Machine-learning estimates, not calculations

## P6422 TaSi2(10-11) on R-3c Cr2O3(01-12)
ML-predicted r2SCAN+rVV10 results
remark: this method failed a lab check: work of separation
work per unit area to separate the interface into two free surfaces: 2.15 J/m2

## Pm-3m MgAg(100) on P-3m1 HfTe<sub>2</sub>(0001)
ML-predicted r2SCAN+rVV10 results
work per unit area to separate the interface into two free surfaces: 0.84 J/m2

## Fd-3m LuRh2(100) on P63/mmc TlInS2(10-10)
ML-predicted r2SCAN+rVV10 results
remark: this method failed a lab check: work of separation
work per unit area to separate the interface into two free surfaces: 2.08 J/m2

## F-43m YNiSb(110) on C2/m SrBi<sub>2</sub>O<sub>4</sub>(100)
ML-predicted r2SCAN+rVV10 results
work per unit area to separate the interface into two free surfaces: 1.04 J/m2

## I4<sub>1</sub>/amd Sn(100) on Pnnm CuSe<sub>2</sub>(010)
ML-predicted r2SCAN+rVV10 results
work per unit area to separate the interface into two free surfaces: 0.66 J/m2

## C2/m CuAl(11-2) on Fm-3m SnTe(110)
ML-predicted r2SCAN+rVV10 results
remark: this method failed a lab check: work of separation
work per unit area to separate the interface into two free surfaces: 1.09 J/m2

## Cmcm ScGe(001) on Pnma Pt<sub>2</sub>Ge<sub>3</sub>(100)
ML-predicted r2SCAN+rVV10 results
work per unit area to separate the interface into two free surfaces: 2.49 J/m2

## Cmcm YGe<sub>3</sub>(010) on Cmc2<sub>1</sub> BaZnF<sub>4</sub>(110)
ML-predicted r2SCAN+rVV10 results
remark: this method failed a lab check: work of separation
work per unit area to separate the interface into two free surfaces: 2.06 J/m2

## Fm-3m ThN(110) on P6<sub>3</sub>/mmc NiSb(10-11)
ML-predicted r2SCAN+rVV10 results
work per unit area to separate the interface into two free surfaces: 2.74 J/m2

## P42/n Zr3Si(110) on Pm-3m PrCd(100)
ML-predicted r2SCAN+rVV10 results
work per unit area to separate the interface into two free surfaces: 2.62 J/m2

## Pmmn Ag<sub>3</sub>Sn(001) on C2 Ni<sub>5</sub>Ge<sub>3</sub>(100)
ML-predicted r2SCAN+rVV10 results
work per unit area to separate the interface into two free surfaces: 2.34 J/m2

## P-6m2 TaN(10-10) on P6<sub>3</sub>/mmc SrCuAs(10-12)
ML-predicted r2SCAN+rVV10 results
remark: this method failed a lab check: work of separation
work per unit area to separate the interface into two free surfaces: 1.21 J/m2

## P6<sub>4</sub>22 TaSi<sub>2</sub>(0001) on P-3m1 SrZn<sub>2</sub>As<sub>2</sub>(0001)
ML-predicted r2SCAN+rVV10 results
remark: this method failed a lab check: work of separation
work per unit area to separate the interface into two free surfaces: 1.61 J/m2

## Pnma Pt<sub>2</sub>Ge<sub>3</sub>(201) on P2<sub>1</sub>/m TaS<sub>3</sub>(10-2)
ML-predicted r2SCAN+rVV10 results
work per unit area to separate the interface into two free surfaces: 0.69 J/m2

## R32 Ni<sub>3</sub>Se<sub>2</sub>(10-11) on Fmmm Rb<sub>2</sub>P<sub>3</sub>(111)
ML-predicted r2SCAN+rVV10 results
remark: this method failed a lab check: work of separation
work per unit area to separate the interface into two free surfaces: 0.58 J/m2

## Rh(111) on Al2O3(100) (β-gallia structure)
ML-predicted r2SCAN+rVV10 results
remark: this method failed a lab check: a work of adhesion's change between two substrates
reversible work per unit area to separate the interface into two free surfaces: 0.79 J/m2

## P2<sub>1</sub>3 RhSi(100) on I4<sub>1</sub>md NbP(001)
ML-predicted r2SCAN+rVV10 results
work per unit area to separate the interface into two free surfaces: 4.41 J/m2

## Fm-3m Li<sub>2</sub>O(111) on P6<sub>3</sub>mc BeO(0001)B
ML-predicted r2SCAN+rVV10 results
work per unit area to separate the interface into two free surfaces: 2.11 J/m2

## R-3c Ti<sub>2</sub>O<sub>3</sub>(0001) on Fm-3m Cu(100)
ML-predicted r2SCAN+rVV10 results
work per unit area to separate the interface into two free surfaces: 2.01 J/m2

## Fd-3m YNi<sub>2</sub>(100) on Fd-3m LaNi<sub>2</sub>(110)
ML-predicted r2SCAN+rVV10 results
work per unit area to separate the interface into two free surfaces: 2.9 J/m2

## Cmcm HfGe<sub>2</sub>(010) on Fm-3m CdF<sub>2</sub>(110)
ML-predicted r2SCAN+rVV10 results
remark: this method failed a lab check: work of separation
work per unit area to separate the interface into two free surfaces: 1.74 J/m2

## P4/mmm FePt(001) on P-3m1 La2O3(0001)
ML-predicted r2SCAN+rVV10 results
remark: this method failed a lab check: work of separation
work per unit area to separate the interface into two free surfaces: 1.54 J/m2

## Pm-3m Fe<sub>4</sub>N(100) on Pm-3m LaSn<sub>3</sub>(100)
ML-predicted r2SCAN+rVV10 results
work per unit area to separate the interface into two free surfaces: 3.08 J/m2

## Pm-3m TiRu(100) on Fm-3m Pb(100)
ML-predicted r2SCAN+rVV10 results
work per unit area to separate the interface into two free surfaces: 2.84 J/m2